# Properties predicted by machine learning

amorphous silicon magnesium germanium oxide (Mg/(Si+Mg+Ge) = 0.16, Ge/(Si+Mg+Ge) = 0.06); ML-DFT (r2SCAN) (remark: a learned potential made the glass); ε_s: 4.75
amorphous Te53Zr19Sr16Hf12 oxide; ML-DFT (r2SCAN) (remark: a learned potential made the glass); ε_s: 16.7
a-Ga-Hf-O-N (cation ratio Ga:Hf = 70:30, N/(N+O) = 0.36); ML-DFT (r2SCAN) (remark: a learned potential made the glass); ε_s: 15.7
a-Cu–Hf–C–H (35 at.% Cu, 33 at.% Hf, 21 at.% C and 11 at.% H, ρ = 2.686 g/cm³); ML-DFT (r2SCAN) (remark: a learned potential made the glass); ε_s: 17.1
amorphous Si79Ca21 oxynitride with 35% N; ML-DFT (r2SCAN) (remark: a learned potential made the glass); ε_s: 7.7
a-Nb–C–H (65 at.% Nb, 28 at.% C and 7 at.% H, ρ = 2.428 g/cm³); ML-DFT (r2SCAN) (remark: a learned potential made the glass); ε_s: 16.8
a-Si7H3 (ρ = 2.096 g/cm³); ML-DFT (r2SCAN) (remark: a learned potential made the glass); ε_s: 12.6
amorphous Ta38Al31Zr31 oxide; ML-DFT (r2SCAN) (remark: a learned potential made the glass); ε_s: 16.6
amorphous titanium boron tantalum oxide (B/(Ti+B+Ta) = 0.08, Ta/(Ti+B+Ta) = 0.06); ML-DFT (r2SCAN) (remark: a learned potential made the glass); ε_s: 28.1
amorphous In47Sn45Si8 oxide; ML-DFT (r2SCAN) (remark: a learned potential made the glass); ε_s: 14.6
a-SiZrHfYOx (Si:Zr:Hf:Y = 75:9:9:7); ML-DFT (r2SCAN) (remark: a learned potential made the glass); ε_s: 6.13
a-Si-B-O-N (cation ratio Si:B = 76:24, N/(N+O) = 0.37); ML-DFT (r2SCAN) (remark: a learned potential made the glass); ε_s: 4.99
a-Si-Zr-Ca-Y-O-N (cation ratio Si:Zr:Ca:Y = 53:23:18:6, N/(N+O) = 0.43); ML-DFT (r2SCAN) (remark: a learned potential made the glass); ε_s: 13.0
amorphous hafnium boron oxide (B/(Hf+B) = 0.22); ML-DFT (r2SCAN) (remark: a learned potential made the glass); ε_s: 15.9
a-Zr-Si-La-Ba-O-N (cation ratio Zr:Si:La:Ba = 39:26:23:12, N/(N+O) = 0.39); ML-DFT (r2SCAN) (remark: a learned potential made the glass); ε_s: 19.9
a-AlBSiOx (Al:B:Si = 55:32:13); ML-DFT (r2SCAN) (remark: a learned potential made the glass); ε_s: 6.08
a-Ge–As–Te–Se (26 at.% Ge, 42 at.% As, 12 at.% Te and 20 at.% Se); ML-DFT (r2SCAN) (remark: a learned potential made the glass); ε_s: 16.4
amorphous Cr74Hf16Sr5Y5 oxide; ML-DFT (r2SCAN) (remark: a learned potential made the glass); ε_s: 11.8
a-Ge–Se–S (8 at.% Ge, 27 at.% Se and 65 at.% S); ML-DFT (r2SCAN) (remark: a learned potential made the glass); ε_s: 5.50
amorphous Ge49Al45Si6 oxide; ML-DFT (r2SCAN) (remark: a learned potential made the glass); ε_s: 7.6
amorphous Fe44Ta35Lu14Nb7 oxide; ML-DFT (r2SCAN) (remark: a learned potential made the glass); ε_s: 17.2
a-Ge–Te–Se (34 at.% Ge, 33 at.% Te and 33 at.% Se); ML-DFT (r2SCAN) (remark: a learned potential made the glass); ε_s: 15.3
a-NbZrHfOx (Nb:Zr:Hf = 56:30:14); ML-DFT (r2SCAN) (remark: a learned potential made the glass); ε_s: 22.3
a-TiHfTaOx (Ti:Hf:Ta = 72:20:8); ML-DFT (r2SCAN) (remark: a learned potential made the glass); ε_s: 27.0